These calculated values have been blurred a little, so none is exact

The Zn-N pair (Zn$_{\mathrm{Ga}}$–N$_{\mathrm{O}}$) in InGaZnO$_{4}$ (#10) (an ordered alloy) was studied in approximate HSE06, where its E$_{b}$ (positive means attraction) for E$_{F}$ at the CBM equals -0.73 eV. The vacancy-O pair (v$_{\mathrm{N}}$–O$_{\mathrm{N}}$) in wurtzite AlN was studied in approximate HSE06, where its E$_{b}$ (positive means attraction) for (O$_{\mathrm{N}}$-v$_{\mathrm{N}}$)[2-] formed from O$_{\mathrm{N}}$[-] + v$_{\mathrm{N}}$[-] equals 1.52 eV. C on O's site next to F on O's site in bixbyite In2O3 (Ia-3) was studied in approximate HSE06, where its E$_{b}$ (positive means attraction) for (C$_{\mathrm{O}}$-F$_{\mathrm{O}}$)[-] formed from C$_{\mathrm{O}}$[2+] + F$_{\mathrm{O}}$[+] + 4 e⁻ equals 0.38 eV. The F-Al pair (F$_{\mathrm{O}}$–Al$_{\mathrm{Zr}}$) in HfZrO$_{4}$ (#7) (an ordered alloy) was studied in approximate HSE06, where its E$_{b}$ (positive means attraction) for neutral defects equals 4.16 eV. Within approximate HSE06, the O-Mg pair (O$_{\mathrm{N}}$–Mg$_{\mathrm{Si}}$) in beta-Si$_{3}$N$_{4}$ is found to have an E$_{b}$ (positive means attraction) for (Mg$_{\mathrm{Si}}$-O$_{\mathrm{N}}$)[-] formed from Mg$_{\mathrm{Si}}$[2-] + O$_{\mathrm{N}}$[+] of 2.62 eV. Within approximate HSE06, the vacancy-C pair (v$_{\mathrm{Si}}$–C$_{\mathrm{Si}}$) in α-quartz SiO$_{2}$ (remark: C_Si–v_Si(0) may not be converged; C_Si–v_Si can rearrange into a lower defect) is found to have an E$_{b}$ (positive means attraction) for (C$_{\mathrm{Si}}$-v$_{\mathrm{Si}}$)[0] formed from C$_{\mathrm{Si}}$[0] + v$_{\mathrm{Si}}$[0] of 0.94 eV. The O-Cu pair (O$_{\mathrm{As}}$–Cu$_{\mathrm{Ga}}$) in zinc-blende GaAs was studied in approximate HSE06, where its E$_{b}$ (positive means attraction) for (Cu$_{\mathrm{Ga}}$-O$_{\mathrm{As}}$)[0] formed from Cu$_{\mathrm{Ga}}$[-] + O$_{\mathrm{As}}$[+] equals 1.3 eV. Within approximate HSE06, the vacancy-Si pair (v$_{\mathrm{O}}$–Si$_{\mathrm{La}}$) in A-La$_{2}$O$_{3}$ is found to have an E$_{b}$ (positive means attraction) for neutral defects of 0.16 eV. The Sn-Al pair (Sn$_{\mathrm{Si}}$–Al$_{\mathrm{Si}}$) in diamond cubic Si was studied in approximate HSE06 (remark: Al_Si–Sn_Si(0) may not be converged), where its E$_{b}$ (positive means attraction) for neutral defects equals 0.25 eV. B on C's site next to Si on C's site in 4H-SiC (P63mc) was studied in approximate HSE06, where its E$_{b}$ (positive means attraction) for E$_{F}$ at the VBM equals 1.65 eV. The Zn-Cl pair (Zn$_{\mathrm{Cu}}$–Cl$_{\mathrm{O}}$) in Cu$_{2}$O (#224) was studied in approximate HSE06, where its E$_{b}$ (positive means attraction) for (Cl$_{\mathrm{O}}$-Zn$_{\mathrm{Cu}}$)[+] formed from Cl$_{\mathrm{O}}$[+] + Zn$_{\mathrm{Cu}}$[0] equals 0.86 eV. Mg on Zr's site next to Mg on Zr's site in monoclinic ZrO2 (P21/c) was studied in approximate HSE06 (remark: the host may rearrange around Mg_Zr–Mg_Zr(0)), where its E$_{b}$ (positive means attraction) for neutral defects equals 1.83 eV. The vacancy-F pair (v$_{\mathrm{Ge}}$–F$_{\mathrm{O}}$) in rutile GeO$_{2}$ (#136) was studied in approximate HSE06 (remark: F_O–v_Ge can rearrange into a lower defect; v_Ge can rearrange into a lower defect), where its E$_{b}$ (positive means attraction) for (F$_{\mathrm{O}}$-v$_{\mathrm{Ge}}$)[2-] formed from F$_{\mathrm{O}}$[+] + v$_{\mathrm{Ge}}$[3-] equals 2.5 eV. Within approximate HSE06, C on O's site next to Y on Hf's site in HfO2 (Pca21) is found to have an E$_{b}$ (positive means attraction) for (C$_{\mathrm{O}}$-Y$_{\mathrm{Hf}}$)[3-] formed from C$_{\mathrm{O}}$[2-] + Y$_{\mathrm{Hf}}$[-] of -1.04 eV. N on O's site next to a vacancy of O in HfSiO4 (I41/amd) was studied in approximate HSE06, where its E$_{b}$ (positive means attraction) for (N$_{\mathrm{O}}$-v$_{\mathrm{O}}$)[+] formed from N$_{\mathrm{O}}$[-] + v$_{\mathrm{O}}$[2+] equals 0.8 eV. The Hf-Al pair (Hf$_{\mathrm{Y}}$–Al$_{\mathrm{Y}}$) in cubic Y$_{2}$O$_{3}$ was studied in approximate HSE06, where its E$_{b}$ (positive means attraction) for neutral defects equals -0.13 eV. Hf on Al's site next to Mg on Al's site in theta-Al2O3 (C2/m) was studied in approximate HSE06, where its E$_{b}$ (positive means attraction) for (Hf$_{\mathrm{Al}}$-Mg$_{\mathrm{Al}}$)[2-] formed from Hf$_{\mathrm{Al}}$[-] + Mg$_{\mathrm{Al}}$[-] equals -0.63 eV. Within approximate HSE06, Cl on O's site next to Si on Ga's site in beta-Ga2O3 (C2/m) is found to have an E$_{b}$ (positive means attraction) for Fermi level at the host's own trapped hole's level of -1.11 eV. Within approximate HSE06, the H-Mg pair (H$_{\mathrm{i}}$–Mg$_{\mathrm{Ti}}$) in tetragonal SrTiO$_{3}$ (remark: sensitive to the host's soft mode; the perfect host can distort, which the reference lacks) is found to have an E$_{b}$ (positive means attraction) for E$_{F}$ at midgap of -0.08 eV. Within approximate HSE06, the vacancy-Al pair (v$_{\mathrm{Ge}}$–Al$_{\mathrm{Ge}}$) in Ge-I (remark: Al_Ge–v_Ge(-2) may not be converged) is found to have an E$_{b}$ (positive means attraction) for E$_{F}$ at midgap of 0.61 eV. The Li-Cl pair (Li$_{\mathrm{Zn}}$–Cl$_{\mathrm{O}}$) in zincite (ZnO) was studied in approximate HSE06 (remark: Li_Zn probably holds its hole too weakly here), where its E$_{b}$ (positive means attraction) for E$_{F}$ at the CBM equals 0.19 eV. C on As's site next to a vacancy of Al in zinc-blende AlAs (F-43m) was studied in approximate HSE06 (remark: C_As–v_Al can rearrange into a lower defect; v_Al can rearrange into a lower defect), where its E$_{b}$ (positive means attraction) for (C$_{\mathrm{As}}$-v$_{\mathrm{Al}}$)[2-] formed from C$_{\mathrm{As}}$[-] + v$_{\mathrm{Al}}$[-] equals -0.98 eV. Within approximate HSE06, the Ga-F pair (Ga$_{\mathrm{Sn}}$–F$_{\mathrm{O}}$) in rutile SnO$_{2}$ is found to have an E$_{b}$ (positive means attraction) for (F$_{\mathrm{O}}$-Ga$_{\mathrm{Sn}}$)[+] formed from F$_{\mathrm{O}}$[+] + Ga$_{\mathrm{Sn}}$[0] of 0.5 eV. Within approximate HSE06, the N-N pair (N$_{\mathrm{Te}}$–N$_{\mathrm{Te}}$) in ZnTe (#216) is found to have an E$_{b}$ (positive means attraction) for (N$_{\mathrm{Te}}$-N$_{\mathrm{Te}}$)[2-] formed from N$_{\mathrm{Te}}$[-] + N$_{\mathrm{Te}}$[-] of -0.61 eV.